# Values estimated by a neural network for known or invented materials (not simulated directly)

When Bi2S2Te (2L) is calculated with ML-r²SCAN+rVV10 (remark: this method failed a lab check), the work of adhesion is 0.287 J/m².
We ran ML-r²SCAN+rVV10 with HSE06 band edges on delafossite PtCoO2(0001) deposited on orthorhombic YAlO3(100) (remark: this method failed a lab check) and found that its n-type Schottky barrier height is 3.98 eV.
When RbLiY2Te4 in R-3m is calculated with ML-r²SCAN+rVV10, the B0 is 32.9 GPa.
We ran ML-GGA-PBEsol on the (001) surface plane of TiIrSi in #62 and found that its WF is 4.29 eV.
We ran ML-r²SCAN on CaAgC4 in #65 and found that its formation energy per atom is 0.03 eV atom⁻¹.
When a-Si0.79Y0.13Al0.08O1.676N0.146 is calculated with ML-r²SCAN (remark: a learned potential made the glass), the energy of formation per atom is -2.85 eV atom⁻¹.
When the (112) surface plane of FrIr2B2 in #139 is calculated with ML-r²SCAN+rVV10, the surface energy σ is 0.98 J/m².
We ran ML-r²SCAN on AlGaAg2S4 in P1 and found that its formation energy per atom is -0.75 eV atom⁻¹.